{"compound": "Ag3Sb/3C-SiC(001) interface", "method": "ML-DFT (r2SCAN)", "interfacial energy [J m-2]": 1.67}
{"compound": "ZnxMg1−xSe (x = 0.75)/AlxGa1−xAs (x = 0.625) heterostructure, strained to Ge (001)", "method": "ML-HSE06 + SOC", "remark": "this method failed a lab check", "valence band offset E_v(Zn0.75Mg0.25Se) − E_v(Al0.625Ga0.375As) [eV]": -0.86}
{"compound": "rhombohedral zinc bismuth lead oxide (ZnBi4PbO10)", "space_group": "R-3m, No. 166", "method": "ML-r²SCAN+U, with HSE06's ε∞", "static ε_r": 33.3}
{"compound": "Ge8In89Te3 glass", "method": "ML-r²SCAN+rVV10", "remark": "a learned potential made the glass", "energy of formation ΔE_f [eV atom⁻¹]": 0.01}
{"compound": "amorphous Sn72Al18In10 oxide", "method": "ML-DFT (r2SCAN)", "remark": "a learned potential made the glass", "static dielectric constant": 13.9}
{"compound": "In0.5625Ga0.4375As0.1875P0.75Sb0.0625/In0.0625Ga0.9375As0.9375P0.0625 heterostructure, strained to In0.4375Ga0.5625Sb (001)", "method": "ML-HSE06 + SOC", "remark": "this method failed a lab check", "conduction band offset E_c(In0.0625Ga0.9375As0.9375P0.0625) − E_c(In0.5625Ga0.4375As0.1875P0.75Sb0.0625) [eV]": -0.20}
{"compound": "orthorhombic AlIn3Sb2P2", "space_group": "P222_1, No. 17", "method": "ML-r²SCAN+rVV10", "predicted VBM–CBM gap [eV]": 0.67}
{"compound": "trigonal Ca-Pd-Sn compound CaPd2Sn (01-12) surface", "space_group": "P-3c1, No. 165", "method": "ML-DFT (r2SCAN)", "γ_surf [J m-2]": 0.91}
{"compound": "amorphous Ga64Zr36 oxide", "method": "ML-r²SCAN+rVV10", "remark": "a learned potential made the glass", "mass per unit volume [g/cc]": 5.28}
{"compound": "orthorhombic SiRu3", "space_group": "Pmm2, No. 25", "method": "ML-DFT (r2SCAN)", "bulk elastic modulus [GPa]": 296}
{"compound": "hexagonal Bi2C3O9", "space_group": "P6_3/m, No. 176", "method": "ML-DFT (r2SCAN)", "optical dielectric constant": 3.58}
{"compound": "Rb2ZnCl4(011)/RuAl2(111), lattice match 3", "method": "ML-r²SCAN+rVV10 with HSE06 band edges", "valence band offset E_v(Rb2ZnCl4) − E_v(RuAl2) [eV]": -4.72}
{"compound": "amorphous SiO2 covered by AlSn", "method": "ML-DFT (r2SCAN)", "remark": "a learned potential made the glass", "unrelaxed work of separation [J m-2]": 0.26}
{"compound": "83Y2O3–11.3SiO2–5.7Al2O3 glass (mol%)", "method": "ML-r²SCAN+rVV10", "remark": "a learned potential made the glass", "mass per unit volume [g/cc]": 4.92}
{"compound": "Rb5GeAs3", "space_group": "Pnma", "system": "(100) surface", "method": "ML-BEEF-vdW, on RPBE's structures", "adsorption energy ΔE_N calculated with the BEEF-vdW functional [eV]": 1.12}
{"compound": "amorphous ZrO2 covered by crystalline WScN2, with 4.5 O/nm² at the interface", "method": "ML-DFT (r2SCAN)", "remark": "a learned potential made the glass; this method failed a lab check", "effective work function (EWF) [eV]": 4.29}
{"compound": "monoclinic La-Ni-Ag compound La2NiAg", "space_group": "P2_1/m, No. 11", "method": "ML-DFT (r2SCAN)", "bulk elastic modulus [GPa]": 51.1}
{"compound": "monoclinic CoSrP2O7", "space_group": "P2_1/c, No. 14", "method": "ML-hybrid DFT (HSE06)", "G-modulus [GPa]": 41.0}
{"compound": "triclinic zirconium zinc oxide (Zr6ZnO)", "space_group": "P-1, No. 2", "method": "ML-DFT (r2SCAN)", "bulk elastic modulus [GPa]": 111}
{"compound": "PbTe(110)/MoP(10-11)", "method": "ML-r²SCAN+rVV10", "remark": "this method failed a lab check", "work of separation (WoS) [J m-2]": 1.60}
{"compound": "monolayer PtS2 on IrO2(110)", "method": "ML-r²SCAN+rVV10 with HSE06 band edges", "remark": "this method failed a lab check", "electron Schottky barrier [eV]": 1.45}
{"compound": "trigonal lead nickel fluoride (PbNi2F6)", "space_group": "P-31m, No. 162", "method": "ML-r²SCAN+U", "remark": "without LO-TO splitting", "highest-frequency Γ mode without LO–TO splitting [cm^-1]": 448}
{"compound": "ZrRu2/GaAs(001) interface", "method": "ML-DFT (r2SCAN)", "interfacial energy [J m-2]": 0.38}
{"compound": "trigonal TlBaMg2VO12P2", "space_group": "P-3, No. 147", "method": "ML-r²SCAN+rVV10", "CBM effective mass [m0]": 2.8}
{"compound": "In0.4375Ga0.5625As0.25P0.75/In0.3125Ga0.6875As on GaP(001)", "method": "ML-HSE06 + SOC", "remark": "this method failed a lab check", "conduction band offset E_c(In0.3125Ga0.6875As) − E_c(In0.4375Ga0.5625As0.25P0.75) [eV]": -0.26}
{"compound": "monoclinic Ga3AlCa6Sb3N13", "space_group": "P2_1, No. 4", "method": "ML-r²SCANh", "optical dielectric constant": 5.01}
{"compound": "zirconium in aluminum at 800 K", "method": "ML-DFT (r2SCAN)", "segregation free energy at grain boundaries (ΔF_seg) [eV]": -0.43}
{"compound": "monoclinic cesium calcium vanadium sulfide (CsCaVS4)", "space_group": "C2/c, No. 15", "method": "ML-DFT (r2SCAN)", "average lattice thermal conductivity κ_L at room temperature without isotope scattering (Boltzmann transport equation, r2SCAN) [W/(m·K)]": 0.68}
{"compound": "MoNi4/AlGaAs2(001) interface", "method": "ML-DFT (r2SCAN)", "interfacial energy [J m-2]": 0.84}
{"compound": "cubic yttrium lutetium cobalt carbide (Y3Lu3CoC9)", "space_group": "Fm-3m, No. 225", "system": "(210) face", "method": "ML-DFT (r2SCAN)", "electron work function [eV]": 2.95}
{"compound": "Mg-terminated KMgF3(001) covered by Au(111)", "method": "ML-r²SCAN+rVV10 with HSE06 band edges", "electron Schottky barrier [eV]": 5.48}
{"compound": "Al0.51La0.32Zr0.12B0.05O0.796N0.509 glass", "method": "ML-DFT (r2SCAN)", "remark": "a learned potential made the glass", "static dielectric constant": 17.5}